Estimates, from a fitted model

For each compound: ML-estimated band-gap energy [eV]; ML-estimated coefficient of thermal conductivity [W/(cm K)]; ML-estimated mean atomic volume [Å³]
CsAl$_{0.16}$W$_{1.84}$O$_6$ | 3.3 0.018 15.60
RbAgAs2O4 | 3.1 0.011 18.04
CuNiCr$_3$S$_2$O$_{10}$ | 2.1 0.028 11.18
MgAs | 1.1 0.023 21.7
Nd4Cr3P3O18 | 3.3 0.030 12.04
Sr$_{0.4}$Ba$_{0.6}$AlSiH | 0.64 0.037 20.4
Tl$_{5.9}$K$_{0.1}$SeI$_4$ | 1.9 0.0029 37.2
SeCl3O6 | 3.5 0.017 18.59
RbNaTiF$_6$ [Pnma] | 5.8 0.015 15.63
CdEuTi2O6 [Pnma] | 2.1 0.022 11.74
C$_4$H$_{19}$Cs$_{19}$Hg$_7$S$_4$Se$_{19}$ | 2.3 0.0047 27.4
Al$_{0.82}$Ga$_{0.18}$N | 5.4 0.25 10.61
HoTl5Cr2Ga2S10 | 1.6 0.0058 23.8
Cs$_{0.08}$Na$_{0.92}$ZnN | 1.4 0.049 13.75
Zn$_4$N$_2$Br$_3$ | 3.2 0.026 19.76
PrAl0.9B2.1O6 | 6.5 0.044 10.20
K2Nb0.4V0.6AgS4 | 1.9 0.0077 26.3
CeH6N2Cl3 | 3.6 0.016 13.58
Sr$_2$Eu$_3$SbO$_9$ | 3.1 0.031 14.35
SrLi2SiSe4 | 3.3 0.015 23.5
Mg0.8Mn0.2SiN2 | 4.4 0.10 11.04
AlHg2Bi0.04Sb0.96Cl4 | 2.5 0.0054 29.3
LiGaGe$_{1.97}$Si$_{0.03}$Se$_6$ | 2.5 0.012 25.1
NaMn0.4Sn1.6O4 | 2.6 0.036 12.68